A fitted model's guesses for materials that may not exist (not simulated directly)

compound & symmetry & method & index of refraction for c-polarized light (589 nm) \\
\hline
AuKNpTe3 & Cmcm & ML-r2SCAN+rVV10 shifted to the HSE06 gap & 3.26 \\
Bi6KMg8Na & R-3m & ML-r2SCAN+rVV10 shifted to the HSE06 gap & 4.21 \\